Estimates, from a fitted model

Columns: ML-estimated atomic volume [Å^3]; ML-estimated formation energy [eV/atom]; ML-estimated shear modulus [GPa]
GdIr | 20 -0.70 40.9
Er2AsO2 | 17.5 -2.94 37.6
holmium vanadium oxide Ho2V4O13 | 13.3 -2.88 40.1
Al3Li3P3O17 | 10.9 -2.70 56
hafnium copper sodium fluoride HfCuNaF7 | 13.1 -3.17 25.6
CeBa intermetallic (Pm-3m) | 49 -0.01 8.9
lithium vanadium molybdenum oxide Li6V4Mo3O22 | 12.6 -2.30 27.9
barium neodymium magnesium oxide Ba5Nd8Mg4O21 | 15.0 -3.41 67
TiCo1.92Fe0.08Sn intermetallic | 14.0 -0.40 77
Bi2AlBrCl4O2 | 23 -1.56 15.9
Mn2PdO2F2 | 12.2 -2.04 39.1
barium cobalt bromide Ba2CoBr6 | 31 -1.92 10.9
KDyW2O8 | 13.2 -2.71 39.1
Ag3RbC12S3F11 | 15.1 -0.78 6.4
Cmm2 CdY2H6Cl2 | 14.2 -0.93 22.7
K2MgFeC6Al6 | 13.4 -0.24 72